Importantly, the ML-estimated band-gap energy of RbLaTiO<sub>4</sub> is 4.16 electronvolts.
ML-estimated energy gap (KH<sub>13</sub>As<sub>4</sub>): 4.31 eV
Nominal ML-estimated band gap of cubic AlIn<sub>4</sub>Se<sub>8</sub> (space group #216): 2.1 eV
entry: Zn<sub>0.6</sub>S<sub>0.7</sub>Ga<sub>0.4</sub>Sb<sub>0.3</sub> | ML-estimated band gap E_g | 1.11 eV